crystal; space group; functional; mean linear thermal expansion at 300 K [ppm/K]
Hf₇Rh₂B₁₁; Pmmm, no. 47; ML-r2SCAN; 5.9